Estimates, from a fitted model

compound | ML-estimated band-gap energy [electron-volts]
TaGdS4 is 1.49
Ir0.6365La0.0335S2 is 1.60
MnS0.35Se1.65 is 1.56
Al0.3Sb0.7TeRu (P21/c) is 0.46
In1.88Al0.12Te3 is 1.09
Sn0.9Ca0.1S is 1.21
SrMgO2 is 5.78
BiSBr0.1F0.9 (Pnma) is 1.81
P0.2Sb1.8Te3 is 0.39
MgK2Ge4Se8 is 2.08
CsH2N3O9 is 4.42
Rb2Si2Bi2MoS10 is 1.70
Na0.14K0.86SbSe2 is 1.54
MoP0.9As0.1H3O7 is 3.68
Ag5Al0.2Sb0.8S4 is 1.48
Sr4Se3O4 (Amm2) is 1.96
SrGa2S4 is 3.98
K2SiAs2 is 1.57
Rb0.97Na0.03TbS2 is 3.71
CeOSbP0.25Se1.75 (P4/nmm) is 0.75
ZnNaPH2O5 is 5.71
SrSnAs2O8 is 4.00
Al0.45B0.55N (P63mc) is 6.27
LaSbS0.1Se1.9O (P4/nmm) is 0.95
ZnDyRbS3 is 3.27
LiP0.01V0.99CuO4 is 2.21
La3BSO9 is 6.15
HoClWO5 (P21/c) is 3.57
Ni3CaO4 is 2.32
Ta2FeNO5 is 1.62
In0.01Rh0.99I3 is 1.18
Y2C3N7 is 3.93